These calculated values have been blurred a little, so none is exact

hexagonal GaN, Sn(Ga)-Sc(Ga) complex by approximate HSE06 → E_b (isolated defects minus complex) for Sc(Ga)⁰ + Sn(Ga)⁺ -> (Sc(Ga)-Sn(Ga))⁺ -0.04 eV
bixbyite Sc₂O₃, Hᵢ-Al(Sc) complex by approximate HSE06 (remark: Al_Sc–H_i(-1) is lower with its parts further apart) → E_b (isolated defects minus complex) for Fermi level at the conduction band minimum -0.06 eV
InGaZnO4 in P2/m, N on O's site next to Sn on Ga's site, an ordered alloy by approximate HSE06 → E_b (isolated defects minus complex) for neutral defects 1.63 eV
wurtzite AlN in P6₃mc, V(N)-Ca(Al) complex by approximate HSE06 → E_b (isolated defects minus complex) for Fermi level at the valence band maximum 1.52 eV
monoclinic HfO2 in P21/c, C on O's site next to Nb on Hf's site by approximate HSE06 → E_b (isolated defects minus complex) for neutral defects 1.71 eV
zincblende GaAs in F4̄3m, Ga(As)-B(Ga) complex by approximate HSE06 (remark: B_Ga–Ga_As(-2) can rearrange into a lower defect; B_Ga–Ga_As can rearrange into a lower defect) → E_b (isolated defects minus complex) for Fermi level at the conduction band minimum 0.18 eV
HfZrO₄ in Pc, La(Zr)-Al(Hf) complex, alloy with ordered site occupancy by approximate HSE06 (remark: the host may rearrange around Al_Hf–La_Zr(+1); a lower state of Al_Hf–La_Zr(+1) may be missing; Al_Hf–La_Zr can rearrange into a lower defect; the host may rearrange around La_Zr(+1)) → E_b (isolated defects minus complex) for Al(Hf)⁰ + La(Zr)⁺ -> (Al(Hf)-La(Zr))⁺ 1.81 eV
alpha-quartz GeO₂, V(O)-Hf(Ge) complex by approximate HSE06 → E_b (isolated defects minus complex) for Hf(Ge)⁰ + V(O)²⁺ -> (Hf(Ge)-V(O))²⁺ 1.26 eV